BiLiS3(0001) slab (No. 162) by ML-r2SCAN+rVV10 -> IP 6.59 eV
film of hexagonal Ti2AlC (0001) on hexagonal Zr5Si3 (10-10) by ML-r2SCAN+rVV10 (remark: this method failed a lab check) -> separation work 4.02 J/m^2
In5La2Mg (No. 139) by ML-DFT-r2SCAN (remark: without LO-TO splitting) -> top zone-centre optical mode 179 1/cm
NbNi (No. 74) by ML-DFT-r2SCAN -> predicted band-gap energy 0.00 eV
C4H4O6Pb (No. 19) by ML-r2SCAN+rVV10 -> predicted band-gap energy 4.29 eV
NbSi2 on O-terminated diamond(001) by ML-DFT-r2SCAN -> interfacial energy -1.70 J/m^2
a-SiLaAlOx (Si:La:Al = 67:24:9) by ML-DFT-HSE06 (remark: a learned potential made the glass) -> predicted bandgap with tail states 5.78 eV
a-Al2O3/crystalline Zr3WN4 interface by ML-DFT-r2SCAN (remark: a learned potential made the glass; this method failed a lab check) -> effective workfunction Φ_eff 4.51 eV
Ir2ScY2 (No. 12) by ML-DFT-r2SCAN -> ħω_p 2.60 eV
crystalline Nb3Ir on amorphous HfSiO4 by ML-DFT-r2SCAN (remark: a learned potential made the glass; this method failed a lab check) -> effective workfunction Φ_eff 4.20 eV
Al2F4O (No. 15) by ML-r2SCAN+rVV10 -> predicted band-gap energy 7.04 eV
Cl2CsF(10-11) slab (No. 160) by ML-r2SCAN+rVV10 -> IP 6.26 eV
Ba3AlS4Br (Pnma) by ML-r2SCAN+rVV10 -> predicted band-gap energy 3.67 eV
a-Ge–P–Se (40 at.% Ge, 14 at.% P and 46 at.% Se) by ML-r2SCAN+rVV10 (remark: a learned potential made the glass) -> elastic modulus 29.3 GPa
Co3GaHo6Te11 (No. 160) by ML-rev-vdW-DF2 -> E_f -0.94 eV per atom
SiB (P63/mmc), (11-20) surface by ML-DFT-r2SCAN -> meta-GGA (r2SCAN) adsorption energy for *N -0.74 eV
amorphous Si45Sr38Ti10Ta7 oxide by ML-DFT-r2SCAN (remark: a learned potential made the glass) -> formation energy per atom (ΔEf) -3.15 eV per atom
bilayer Sn5S2I6 by ML-r2SCAN+rVV10 (remark: this method failed a lab check) -> interfacial work of separation 0.233 J/m^2
AlCr2Na6O14PdV (No. 19) by ML-r2SCAN+U -> average electron effective mass 21.7 m0
CuGaO2 (copper gallium oxide) (No. 166), neutral vacancy on the copper sublattice, copper chemical potential at its upper limit by ML-DFT-r2SCAN -> ΔEf 0.99 eV
hexagonal Hf3Al3C5 (0001)/rock-salt MgO (100) stack, lattice match 2 by ML-r2SCAN+rVV10 with HSE06 band edges (remark: this method failed a lab check) -> electron Schottky barrier 2.13 eV
TiZnCu2P4O15 (P1) by ML-DFT-HSE06 -> predicted band-gap energy 3.73 eV
CsLiTlF5 (C2/c) by ML-DFT-r2SCAN -> hole mass 8.1 m0
Sc2Se5Sr2 (No. 36) by ML-DFT-r2SCAN -> predicted band-gap energy 1.53 eV
a-Hf–Ge–Te–S (24 at.% Hf, 7 at.% Ge, 54 at.% Te and 15 at.% S) by ML-DFT-r2SCAN (remark: a learned potential made the glass) -> static relative permittivity 21.4
a-Si0.255C0.745:H (49 at.% H, 1.864 g/cm3) by ML-DFT-r2SCAN (remark: a learned potential made the glass) -> static relative permittivity 4.98
Ti2SnO6 (P-31m), (0001) surface by ML-r2SCAN+U+rVV10 -> γ_surf 1.29 J/m^2
HfH2 on AlGaN2(10-10) by ML-r2SCAN with HSE06 band edges (remark: this method failed a lab check) -> electron Schottky barrier 1.39 eV
I4/mcm Pt3Ge(112) on R3m BaTiO3(11-20) by ML-r2SCAN+rVV10 with HSE06 band edges (remark: this method failed a lab check) -> electron Schottky barrier 0.57 eV
amorphous Mg40Ta41Ti19 oxide by ML-r2SCAN+rVV10 (remark: a learned potential made the glass) -> formation energy per atom (E_form) -3.10 eV per atom
film of α-Ti2Se (010) on β-NaN3 (11-20) by ML-r2SCAN+rVV10 (remark: this method failed a lab check) -> separation work 1.67 J/m^2
La7Sn3C2 (I4/mmm), (001) surface by ML-DFT-r2SCAN -> meta-GGA (r2SCAN) adsorption energy for *H -0.17 eV